Estimates, from a fitted model

Each compound, then its ML-estimated T_m [K]
CoMo₂F₁₄ 498
CaBi 1332
CuRh₂Cl₄O₁₈ 472
NaSi13 1236
Te₂W₂PdCl₁₈ 481
La₂Cl₅ 1110
Li₈Nd₄TeO₁₂ 1599
EuBi (Fm-3m, #225) 1530
Zn₂Pd (I4/mmm, #139) 1098
RbLi₉La₃Br₁₉ 805
TiPb₃ 885
Ga₇FeS₁₂ 1341
ClF₅ (chlorine(V) fluoride) (C2/c, #15) 167
Tb₂₆Ru₈Sn₉ 1470
TbCoRh₅ 1797
RbAlSe2 1130
CsCuV₃ (I4/mmm, #139) 1162
Ti0.98Zr0.02S3 1298
Hf₅₇Rh₁₃ 1881
Ti₀.₉₉Sc₀.₀₁O₁.₉₉₀₁ (P4₂/nmc, #137) 1960
Zr0.9Sc0.1O1.9091 2433
K₆Nd₂CrBr₁₅ 857
CuLu 1352
ScAuO₃ 1605